Neural-network predictions for known or invented materials (not calculations)

[ML-DFT-r2SCAN] I in the Ir matrix (T = 550 K): intergranular segregation free energy = -1.81 eV
[ML-DFT-r2SCAN] Rh(O) alloy at 750 K: intergranular segregation free energy = -1.14 eV
[ML-DFT-r2SCAN] Al(Hg) alloy at 800 K: intergranular segregation free energy = -0.42 eV
[ML-DFT-r2SCAN] Ag(O) alloy at 600 K: intergranular segregation free energy = -0.36 eV
[ML-DFT-r2SCAN] Ti(Sr) alloy at 550 K: intergranular segregation free energy = -0.49 eV
[ML-DFT-r2SCAN] W(Zn) alloy at 600 K: intergranular segregation free energy = -0.91 eV
[ML-DFT-r2SCAN] Sn in Ta at 600 K: intergranular segregation free energy = -0.44 eV
[ML-DFT-r2SCAN] Ir(Zr) alloy at 650 K: intergranular segregation free energy = -0.76 eV
[ML-DFT-r2SCAN] Cu(N) alloy at 900 K: intergranular segregation free energy = -0.56 eV
[ML-DFT-r2SCAN] Cu(Ge) alloy at 500 K: intergranular segregation free energy = -0.39 eV
[ML-DFT-r2SCAN] V in Ni at 650 K: intergranular segregation free energy = -0.19 eV
[ML-DFT-r2SCAN] Hg in Ag at 900 K: intergranular segregation free energy = -0.12 eV
[ML-DFT-r2SCAN] Ni(Ru) alloy at 400 K: intergranular segregation free energy = -0.23 eV
[ML-DFT-r2SCAN] Co(Br) alloy at 900 K: intergranular segregation free energy = -1.18 eV
[ML-DFT-r2SCAN] Pd solute in hcp Co at 600 K: intergranular segregation free energy = -0.26 eV
[ML-DFT-r2SCAN] Pt(Sc) alloy at 800 K: intergranular segregation free energy = -0.12 eV
[ML-DFT-r2SCAN] Mg in Cu at 900 K: intergranular segregation free energy = -0.44 eV
[ML-DFT-r2SCAN] Ru(P) alloy at 500 K: intergranular segregation free energy = -1.42 eV
[ML-DFT-r2SCAN] Pd(Nb) alloy at 800 K: intergranular segregation free energy = -0.07 eV
[ML-DFT-r2SCAN] Ti(Ba) alloy at 850 K: intergranular segregation free energy = -0.58 eV
[ML-DFT-r2SCAN] Se solute in hcp Co at 500 K: intergranular segregation free energy = -0.73 eV
[ML-DFT-r2SCAN] Zr in Ta at 550 K: intergranular segregation free energy = -0.54 eV
[ML-DFT-r2SCAN] Cu(O) alloy at 650 K: intergranular segregation free energy = -0.83 eV
[ML-DFT-r2SCAN] Ru(P) alloy at 850 K: intergranular segregation free energy = -1.39 eV